Surrogate-model predictions

TeZn, Alᵢ diffusion, 3+ charge state by surrogate DFT-HSE06 -> migration barrier 1.12 eV
CaF₂ (Fm3̄m), Y–vacancy pair moving on the Ca sublattice, fluorite-type, 1- charge state by estimated DFT-r2SCAN -> migration barrier 2.76 eV
CSi (P6₃mc), Li–vacancy pair moving on the C sublattice, 4H, 3- charge state by ML-predicted DFT-r2SCAN -> migration barrier 4.08 eV
GaN, Taᵢ diffusion, 5+ charge state by ML-estimated DFT-r2SCAN -> migration barrier 1.88 eV
O₂Ti (P4₂/mnm), Fᵢ diffusion, rutile, 1+ charge state by ML-DFT-r2SCAN -> migration barrier 1.58 eV
O₃SrTi (I4/mcm), Teᵢ diffusion, tetragonal, 2+ charge state by ML-DFT-HSE06 -> migration barrier 1.22 eV
F₃Y (Pnma), Beᵢ diffusion, orthorhombic, 2+ charge state by ML-DFT-r2SCAN -> migration barrier 1 eV
Si, Br–vacancy pair moving on the Si sublattice, 1+ charge state by ML-estimated DFT-r2SCAN -> migration barrier 1.96 eV
MgO, P–vacancy pair moving on the O sublattice, 1- charge state by ML-estimated DFT-HSE06 -> migration barrier 4.98 eV
ZnS (F-43m), Li migration by the vacancy mechanism, zinc-blende, on Zn's site, paired with a vacancy of Zn, charge -3 by ML-DFT-r2SCAN -> migration barrier 1.14 eV
O₂Zr (P4₂/nmc), Al–vacancy pair moving on the Zr sublattice, tetragonal, 5- charge state by ML-estimated DFT-r2SCAN -> migration barrier 2.59 eV
NiSi₂ (Fm3̄m), Sn–vacancy pair moving on the Si sublattice, fluorite-type by ML-DFT-r2SCAN -> migration barrier 1.9 eV